Estimated by a model fitted to DFT

[ML-predicted r²SCAN+rVV10] cubic SrPd2(111)/cubic BaO(100) interface (remark: this method failed a lab check: work of separation): ideal work of separation (W_sep) = 0.83 J m-2
[ML-predicted r²SCAN+rVV10] I-4 Zr3Te(101) on Pnma IrSi(010): ideal work of separation (W_sep) = 3.67 J m-2
[ML-predicted r²SCAN+rVV10] hexagonal MgB2(10-10)/cubic MgAu(111) interface: ideal work of separation (W_sep) = 2.33 J m-2
[ML-predicted r²SCAN+rVV10] F-43m GaAs(111)B on P-3m1 MgBe2N2(0001): ideal work of separation (W_sep) = 0.63 J m-2
[ML-predicted r²SCAN+rVV10] Pnma NiSi(001) on P63mc CdBr2(0001) (remark: this method failed a lab check: work of separation): ideal work of separation (W_sep) = 0.3 J m-2
[ML-predicted r²SCAN+rVV10] bcc Na(110)/tetragonal CuAu(110) interface: ideal work of separation (W_sep) = 1.57 J m-2
[ML-predicted r²SCAN+rVV10] cubic PtAl(111)/cubic ZnS(111)A interface (remark: this method failed a lab check: work of separation): ideal work of separation (W_sep) = 1.45 J m-2
[ML-predicted r²SCAN+rVV10] Co(0001)/rock salt-type TaC(110) stack (remark: this method has passed no lab check, and failed one on pairs that react): separation work = 4.5 J m-2
[ML-predicted r²SCAN+rVV10] P63/mcm Zr5Si3(10-10) on P63/mmc Mo2GaC(0001): ideal work of separation (W_sep) = 4.97 J m-2
[ML-predicted r²SCAN+rVV10] P63/mmc TiSe(10-10) on Fm-3m PbTe(111) (remark: this method failed a lab check: work of separation): ideal work of separation (W_sep) = 0.29 J m-2
[ML-predicted r²SCAN+rVV10] I4/mcm Nb5Ge3(110) on P63mc AlN(10-10) (remark: this method failed a lab check: work of separation): ideal work of separation (W_sep) = 2.87 J m-2
[ML-predicted r²SCAN+rVV10] cubic KZnF3(110)/tetragonal Pr2O2Te(101) interface: ideal work of separation (W_sep) = 0.59 J m-2